crystal & space group & functional & valence band maximum below the vacuum level [eV] \\
\hline
K$_2$BaYSnF$_9$(210) & Pnma, no. 62 & ML-r²SCAN & 5.76 \\
Li$_4$Sr$_3$Ti$_2$O$_9$(310) & C2/m, no. 12 & ML-r²SCAN & 4.69 \\
Cs$_2$PbHf$_2$O$_6$(100) & I4/mmm, no. 139 & ML-r²SCAN+rVV10 & 4.01 \\
ZnAl$_4$As$_4$Se(11-20) & R3m, no. 160 & ML-r²SCAN & 5.62 \\